Estimated by a model fitted to DFT

- 3C-SiC, Be_Si substitutional defect as a nearest neighbour of B substituting for Si: surrogate HSE06 fixed-charge binding energy (q = -2) -0.21 eV
- monoclinic HfO2 in P21/c, C_Hf-Na_Hf pair: ML-estimated HSE06 binding energy (positive if they attract) (C_Hf(0) + Na_Hf(0) → C_Hf–Na_Hf(0)) 1.86 eV